Estimates, from a fitted model

Columns: ML-estimated bulk modulus B [GPa]; ML-estimated highest phonon frequency [wavenumbers]; ML-estimated formation enthalpy [eV/atom]
CCr2 | 242 646 -0.16
FeO4Si2 | 111 1055 -2.61
Mg0.99Mn0.01O2H2 | 40.8 4014 -1.92
Ti2AlC0.36Ta0.64 | 142 612 -0.49
CdO3Ru | 198 628 -1.22
H3V | 111 1609 -0.06
HfBrO | 43.1 575 -2.56
Cd2Os2S7 | 73 408 -0.46
Li3YO4 | 92 688 -2.47
MnAsSe3 | 32.6 292 -0.42
Bi12Se | 36.0 123 -0.03
PS2Sb2 | 25.5 472 -0.20
Br4CsTl3 | 14.9 95.3 -1.16
Cu3K2La12O22 | 110 618 -3.17
monoclinic AgO8P3 (P21/m, monoclinic) | 44.1 1324 -2.08
Li13O2 | 20.6 450 -0.70
Cr2I3O12Sm | 66 828 -1.48
AlB0.97Si0.03Mo | 232 669 -0.45
S7Sn2Sr3 | 41.6 366 -1.50
Ba4Mo2O32Te6Zr3 | 72 916 -2.26
Cd0.02Mg0.98O | 160 479 -3.08
Eu2O4Sn | 119 561 -2.84
EuFe4P4Rb | 62 437 -0.72
BaO4Tl2 | 111 564 -1.50